A fitted model's guesses for real and hypothetical materials (not calculations)

We ran ML-r²SCAN on CuTa3O8 (P-62m, #189) and found that its directionally averaged lattice thermal conductivity κl at 300 K for a monoisotopic composition (Peierls–Boltzmann equation, r2SCAN) is 2.2 W/m·K.

We ran ML-r2SCAN+U+rVV10 on PbCl3 (P-1, #2) (absolute temperature 300 K) and found that its lattice thermal conductivity without isotope scattering is 0.6 W/m·K.